Approximate values from a learned model for possibly hypothetical materials (not first-principles results)

1. RbBiAs2O7 (I4/m): ML-r2SCAN shifted to the HSE06 gap reciprocal dispersive power 31.6
2. Li2MnNbF8 (I-4): ML-r2SCAN shifted to the HSE06 gap reciprocal dispersive power 37.9
3. C5H8O5Zn (P21/c): ML-r2SCAN+rVV10 shifted to the HSE06 gap reciprocal dispersive power 58.8
4. KHfF5 (Immm): ML-r2SCAN shifted to the HSE06 gap reciprocal dispersive power 89
5. NiGe(BO3)2 (R-3): ML-r2SCAN+U shifted to the HSE06 gap reciprocal dispersive power 60.1
6. La2CaZrO6 (R-3): ML-r2SCAN shifted to the HSE06 gap reciprocal dispersive power 39.5
7. Mg3Ge(CO3)(PO4) (P2_1/m): ML-r2SCAN+U shifted to the HSE06 gap reciprocal dispersive power 35.3
8. LiNaPtF6 (P-31c): ML-r2SCAN shifted to the HSE06 gap reciprocal dispersive power 50.8
9. PbMn2Cl6 (P-31m): ML-r2SCAN shifted to the HSE06 gap + spin-orbit coupling reciprocal dispersive power 22.4
10. C22H30CuN4O14Se2 (P-1): ML-r2SCAN+rVV10 shifted to the HSE06 gap reciprocal dispersive power 33.9
11. C12H14Se4 (P-1): ML-r2SCAN+rVV10 shifted to the HSE06 gap reciprocal dispersive power 11.3
12. ScUO4 (R-3m): ML-r2SCAN+U shifted to the HSE06 gap reciprocal dispersive power 23.3